Surrogate-model predictions

ML-estimated r2SCAN+rVV10 predicts that a film of Ca4P2O(110) on Ba3P4(010) has an ideal work of separation (W_sep) of 0.98 J m⁻².

ML-estimated r2SCAN+rVV10 predicts that the NiSi(210) (MnP structure)/Ce(001) interface (remark: this method has passed no lab check, and failed one on pairs that react) has a separation work of 3.4 J m⁻².

ML-estimated r2SCAN+rVV10 predicts that a film of SrGa4O7(100) on HfSiO4(110) has an ideal work of separation (W_sep) of 1.35 J m⁻².

ML-estimated r2SCAN+rVV10 gives a film of ScAl3(100) on Cs2PtCl6(110) (remark: this method failed a lab check: work of separation) an ideal work of separation (W_sep) of 1.07 J m⁻².

ML-estimated r2SCAN+rVV10 predicts that P4/mmm CuAu(110) on Fm-3m Cu(110) has an ideal work of separation (W_sep) of 2.94 J m⁻².

ML-estimated r2SCAN+rVV10 gives Re(0001) on V2C(110) (ζ-Fe2N structure) (remark: this method has passed no lab check, and failed one on pairs that react) a separation work of 4.97 J m⁻².

ML-estimated r2SCAN+rVV10 gives a film of Cu15Si4(110) on TbZn(110) an ideal work of separation (W_sep) of 2.75 J m⁻².

ML-estimated r2SCAN+rVV10 gives Pm-3m Sc3InN(111) on P63/mmc Ru(0001) an ideal work of separation (W_sep) of 4.32 J m⁻².